Surrogate-model predictions

{"formula": "monoclinic ZrO2", "case": "interstitial Na atom paired with one Co atom in an interstitial position at nearest-neighbour distance", "xc": "ML-HSE06", "complex binding energy for total charge +1 [eV]": 0.15}
{"formula": "α-Al2O3", "case": "interstitial Cu directly beside one Be atom in place of a host Al atom", "xc": "ML-HSE06", "Fermi-level-dependent binding energy at mid-gap [eV]": 1.1}
{"formula": "monoclinic HfO2", "sg": "P21/c", "case": "Na substituting for Hf as a nearest neighbour of Na substituting for Hf", "xc": "estimated HSE06", "energy lowering upon pairing, Na_Hf(0) + Na_Hf(+1) → Na_Hf–Na_Hf(+1) [eV]": 0.89}
{"formula": "2H-MoS2", "sg": "P63/mmc", "case": "Cl atom occupying a S site beside Br replacing a S atom", "xc": "surrogate HSE06", "binding energy with the Fermi level at the valence band's top [eV]": -0.29}
{"formula": "4H-SiC", "sg": "P63mc", "case": "interstitial C paired with an interstitial Cr atom at nearest-neighbour distance", "xc": "ML-estimated HSE06", "complex binding energy with E_F at mid-gap [eV]": 2.32}
{"formula": "wurtzite AlN", "sg": "P63mc", "case": "Fe_Al-V_Al pair", "xc": "estimated HSE06", "fixed-charge binding energy for Fe_Al(0) + v_Al(-2) → Fe_Al–v_Al(-2) [eV]": 0.4}
{"formula": "α-quartz SiO2", "sg": "P3221", "case": "complex of Ga on the O site and a Zn_Si substitution", "xc": "ML-estimated HSE06", "neutral binding energy [eV]": 6.63}
{"formula": "silicon", "case": "Pt on Si's site next to interstitial Co", "xc": "ML-estimated HSE06", "binding energy (positive if they attract) (Pt_Si(-1) + Co_i(+1) → Pt_Si–Co_i(0)) [eV]": 0.99}
{"formula": "wurtzite GaN", "sg": "P63mc", "case": "Y on the Ga site beside Al at a Ga site", "xc": "ML-HSE06", "fixed-charge binding energy for Al_Ga(0) + Y_Ga(0) → Al_Ga–Y_Ga(0) [eV]": 0.03}
{"formula": "zinc-blende GaP", "case": "Cl_P-K_i pair", "xc": "surrogate HSE06", "binding energy (attraction positive) for Cl_P(+1) + K_i(+1) → Cl_P–K_i(+2) [eV]": -0.28}